Crystal  Space group  Theory  Remark  Result
monoclinic ULi2Cs2Te4  C2/m  ML-r2SCAN+rVV10  -  effective mass of holes 2.03 m0
InP/In0.0625Al0.9375As, strained to GaAs (001)  -  ML-HSE06 + spin-orbit coupling  this method failed a lab check  ΔEc (In0.0625Al0.9375As relative to InP) 0.34 eV